Machine-learning estimates, not calculations

I-4 Cu2ZnSnS4(100)/I4/mmm Sr2ZnN2(001) by ML-predicted r²SCAN+rVV10 → work of separation (WoS) 0.73 J/m^2
I4/mcm Mo2B(211)/Fm-3m BaO(100) by ML-predicted r²SCAN+rVV10 (remark: this method failed a lab check: work of separation) → work of separation (WoS) 1.6 J/m^2